Estimated by a model fitted to DFT

{"compound": "BN", "space_group": "F-43m", "system": "N vacancy paired with a Cr atom at an interstitial site", "method": "ML-HSE06", "remark": "shallow levels aren't counted", "location of ε(0/-1) above the valence band edge [eV]": 4.98}
{"compound": "rutile SnO2", "system": "Li in place of one Sn atom paired with substitutional Sr on the Sn sublattice", "method": "surrogate HSE06", "remark": "shallow levels aren't counted", "transition level above valence band (-2/-3) [eV]": 2.14}